crystal, space group, functional, electronic polarisability [Å³ per formula unit]
triclinic BaSbF5, "P1, #1", ML-HSE06 hybrid DFT, 9
tetragonal Li2PtF6, "P42/mnm, #136", ML-HSE06 hybrid DFT, 7
KBiSr2S6, P21, ML-r2SCAN meta-GGA, 37
B2LiO6, R3, ML-HSE06 hybrid DFT, 9
orthorhombic Pb3TiO5, "Pmmn, #59", ML-HSE06 hybrid DFT, 22
hexagonal BaZrGe3O9, "P-6c2, #188", ML-r2SCAN meta-GGA, 21
triclinic C10H20I8S4, "P-1, #2", ML-HSE06 hybrid DFT, 42
Cd2CO4, C2/m, ML-HSE06 hybrid DFT, 9
SrSi2O5, C2/c, ML-HSE06 hybrid DFT, 8
orthorhombic InTiF5, "Immm, #71", ML-HSE06 hybrid DFT, 11
SrSeO3, P21/m, ML-HSE06 hybrid DFT, 8
monoclinic Sr3TeHIO2, "P21/c, #14", ML-r2SCAN and r2SCAN+rVV10, 23
BaAg2TiS4, I222, ML-r2SCAN and r2SCAN+rVV10, 31
cubic LaY3O6, "Ia-3, #206", ML-r2SCAN meta-GGA, 18
MgTa4ZnO12, P2, ML-PBEsol+U, 29
orthorhombic Mg3Hf2ThN6, "Pmc21, #26", ML-HSE06 hybrid DFT, 25
monoclinic SrAgBiI2O8, "P21, #4", ML-HSE06 hybrid DFT, 24
monoclinic MgTiGeO5, "C2/c, #15", ML-HSE06 hybrid DFT, 11
monoclinic Mg3Th2ZrN6, "C2/m, #12", ML-HSE06 hybrid DFT, 25
monoclinic Hf4S9, "C2/m, #12", ML-r2SCAN+U and PBEsol+U, 50
monoclinic Cs2PuO2Re4, "C2/c, #15", ML-HSE06 hybrid DFT, 29
BaTa2O6, C2/m, ML-r2SCAN meta-GGA, 16
monoclinic LaBi3O6, "Cm, #8", ML-HSE06 hybrid DFT, 25
monoclinic Pb2GaCoO5, "P21/c, #14", ML-HSE06 hybrid DFT, 19